Estimates for ideal, clean interfaces

formula & method & remark & ideal work of separation (W$_{sep}$) [J/m^2] \\
\hline
trigonal CaMg$_2$N$_2$(0001)/rhombohedral Ba$_3$Nb$_2$O$_8$(0001) interface & ML-estimated r²SCAN+rVV10 & - & 0.59 \\
orthorhombic ZrSi(010)/fcc Pd(111) interface & ML-estimated r²SCAN+rVV10 & - & 4.07 \\
P4/nmm LaCuOS(001) on Fm-3m CaTe(100) & ML-estimated r²SCAN+rVV10 & - & 0.86 \\
hexagonal Ni$_3$N(0001)/cubic Na$_2$S(111) interface & ML-estimated r²SCAN+rVV10 & this method failed a lab check: work of separation & 0.75 \\
fcc Th(100)/rhombohedral TlBiS$_2$(01$\bar{1}$2) interface & ML-estimated r²SCAN+rVV10 & this method failed a lab check: work of separation & 2.42 \\
α-Pa(110)/cubic ZnAl$_2$O$_4$(110) interface & ML-estimated r²SCAN+rVV10 & this method failed a lab check: work of separation & 2.64 \\
P-3m1 Co2AlSi2(0001) on R-3c Ni3C(11-23) & ML-estimated r²SCAN+rVV10 & - & 3.74 \\
cubic ScS(100)/TiSi$_2$(021) [Cmcm] interface & ML-estimated r²SCAN+rVV10 & - & 1.42 \\
L21 Co$_2$MnAl(100)/InSe(0001) [P6$_3$/mmc] interface & ML-estimated r²SCAN+rVV10 & this method failed a lab check: work of separation & 1.28 \\
rhombohedral KTbS$_2$(0001)/monoclinic As$_2$Te$_3$(100) interface & ML-estimated r²SCAN+rVV10 & - & 0.27 \\
orthorhombic LaAsTe(101)/cubic PbSe(100) interface & ML-estimated r²SCAN+rVV10 & - & 0.62 \\
cubic TiC(100)/cubic MgPd(100) interface & ML-estimated r²SCAN+rVV10 & - & 3.25 \\